# Machine-learning estimates (not calculations)

| Crystal | Space group | Theory | Remark | Highest-frequency Γ mode without LO–TO splitting [cm⁻¹] |
|---|---|---|---|---|
| tetragonal CuInAl4Se8 | P-42m | ML-DFT (r2SCAN) | without LO-TO splitting | 412 |
| tetragonal Cu2WS4 | I-42m | ML-r2SCAN+rVV10 | without LO-TO splitting | 450 |
| hexagonal Y6Ni2Cu | P-62m | ML-DFT (r2SCAN) | without LO-TO splitting | 171 |
| tetragonal Mg3K | P4/mmm | ML-DFT (r2SCAN) | without LO-TO splitting | 267 |